Learned estimates of DFT results

Task: estimate the ML-r2SCAN result for monoclinic Sc6Zn4Sr (C2/m, no. 12).
Answer: predicted band-gap energy 0.0 eV

Q: What does ML-r2SCAN give for hexagonal Co6SrGe6 (P6/mmm, no. 191)?
A: The predicted band-gap energy is 0.0 eV.

Task: estimate the ML-r²SCAN+U result for monoclinic K3Th3O8 (P21, no. 4).
Answer: predicted band-gap energy 3.7 eV

Q: What does ML-r2SCAN give for tetragonal Ir2MgSi (P4/mmm, no. 123)?
A: The predicted band-gap energy is 0.0 eV.

Task: estimate the ML-r2SCAN result for monoclinic Ir2Sm3Si2 (Pc, no. 7) (remark: 4f levels left out).
Answer: predicted band-gap energy 0.0 eV

Task: estimate the ML-r2SCAN result for KCsTcF6 (P-31c).
Answer: predicted band-gap energy 3.0 eV

Q: What does ML-r²SCAN+rVV10 give for monoclinic Ag4Cr3Te5I11Br3 (C2/m, no. 12)?
A: The predicted band-gap energy is 0.5 eV.

Q: What does ML-r²SCAN+rVV10 give for Ba2YAg3Bi4 (P-4m2)?
A: The predicted band-gap energy is 0.0 eV.

Task: estimate the ML-r²SCAN+rVV10 result for monoclinic TlHfKI2Br4 (Cm, no. 8).
Answer: predicted band-gap energy 2.9 eV

Task: estimate the ML-r²SCAN+U result for hexagonal Ti3MgLi2O8 (P63mc, no. 186).
Answer: predicted band-gap energy 3.3 eV

Task: estimate the ML-r2SCAN result for orthorhombic CrGdNiO4 (Imma, no. 74).
Answer: predicted band-gap energy 1.7 eV

Task: estimate the ML-r2SCAN result for orthorhombic SeNi2 (Cmcm, no. 63).
Answer: predicted band-gap energy 0.0 eV